| compound | symmetry | theory | bulk elastic modulus [GPa] |
|---|---|---|---|
| MgWIr2 | Fm-3m | ML-r2SCAN meta-GGA | 252 |
| Zr₆CrPd₁₂InAl₆ | R3̄, rhombohedral | ML-DFT (PBEsol) | 159 |
| BiCu₃S₄ | Pmn2₁, orthorhombic | ML-r2SCAN meta-GGA | 73 |
| RuNbO₄ | Cmmm, orthorhombic | ML-r2SCAN meta-GGA | 253 |